Predictions of a model fitted to DFT for known or invented materials:

Mn7Hg2Te2 in Imm2 by ML-r2SCAN → plasma frequency 1.84 eV
Sr2TiAl8 in P4/mmm by ML-r2SCAN, from the Fermi surface → directionally averaged Drude plasma energy 3.71 eV
Ba8Ca10AlSi in P-43m by ML-r2SCAN → plasma frequency 1.06 eV
Ca3BiIr2O9 in P-3m1 by ML-r2SCAN → plasma frequency 1.58 eV
Ca7Ga5Cu14Pt in P4/nbm by ML-r2SCAN → plasma frequency 3.58 eV
Sr3Ag2Au4 in C2/m by ML-r2SCAN → plasma frequency 4.55 eV
Pt13Ag5 in C2/m by ML-r2SCAN → plasma frequency 4.04 eV
AgYSn in Ima2 by ML-r2SCAN → plasma frequency 1.50 eV
PbY3Te4 in Cmmm by ML-r2SCAN → plasma frequency 3.62 eV
LaRhCuGe2 in C2221 by ML-r2SCAN → plasma frequency 4.19 eV
Ca9La3As3PN2 in P1 by ML-r2SCAN+rVV10 → plasma frequency 1.25 eV
Mg6FePt in I41/amd by ML-r2SCAN → plasma frequency 3.72 eV
tungsten monophosphide in P4/nmm by ML-r2SCAN, from the Fermi surface → directionally averaged Drude plasma energy 5.17 eV
Mg3Pd2Au3 in Pmmm by ML-r2SCAN → plasma frequency 6.40 eV
Mn4Al9FeNiGe2 in Pmmm by ML-r2SCAN → plasma frequency 2.86 eV
Zr4Rh2H9 in P-1 by ML-r2SCAN → plasma frequency 2.52 eV
Te8CoIr3 in R-3m by ML-r2SCAN+rVV10 → plasma frequency 3.56 eV
BaSr2Lu4Al3Pd2 in P63/mmc by ML-r2SCAN → plasma frequency 2.17 eV
W2PdPt3 in Pmm2 by ML-r2SCAN → plasma frequency 5.53 eV
YCu3Al4 in P4/mmm by ML-r2SCAN → plasma frequency 6.07 eV
BaCo2AsN in Cmcm by ML-r2SCAN → plasma frequency 1.85 eV
Sc3CuAg2 in Cmmm by ML-r2SCAN → plasma frequency 4.87 eV
Lu4Ru7Ge6 in Im-3m by ML-r2SCAN → plasma frequency 2.33 eV
MgPt2Cu2 in C2/m by ML-r2SCAN → plasma frequency 5.79 eV